A fitted model's guesses for materials that may not exist (not simulated directly):

Task: estimate the ML-DFT-r2SCAN result for HfInAg₄Pd₁₀ [No. 189].
Answer: ε″ (interband, 2 eV) 20.4